## Pd5In3 on top of AlSb(110)
ML-r²SCAN results
interface energy: 0.26 J/m²

## Mo2N on top of Si(001), with segregated Mg
ML-r²SCAN results
interface energy: 0.86 J/m²

## SrGe on top of InAlP2(001)
ML-r²SCAN results
interface energy: -0.39 J/m²

## WGe2 on top of CdTe(001)
ML-r²SCAN results
interface energy: 1.37 J/m²

## Pd3B on top of AlSb(110)
ML-r²SCAN results
interface energy: -0.30 J/m²

## ZrB12 on top of AlGaSb2(001)
ML-r²SCAN results
interface energy: 1.20 J/m²

## Fe on top of InGaAs2(110)
ML-r²SCAN results
interface energy: 3.39 J/m²

## Ag2Si on AlGaAs2(110)
ML-r²SCAN results
interface energy: 0.67 J/m²

## ScPd3 on InAs(001)
ML-r²SCAN results
interface energy: 0.48 J/m²

## ZrPt3 on top of BAs(001)
ML-r²SCAN results
interface energy: 1.08 J/m²

## Ti3SiC2 on top of β-Ga2O3(-201)
ML-r²SCAN results
interface energy: -3.55 J/m²

## NiSb on InP(001)
ML-r²SCAN results
interface energy: 0.81 J/m²

## GdB2 on top of Cd2SeTe(110)
ML-r²SCAN results
interface energy: -0.03 J/m²

## Hf3Si2 on GaSb(001)
ML-r²SCAN results
interface energy: 0.81 J/m²

## Hf5Si3 on top of Si(110), with segregated Ga
ML-r²SCAN results
interface energy: 0.92 J/m²

## Pd2As on top of β-Ga2O3(001)
ML-r²SCAN results
interface energy: 1.61 J/m²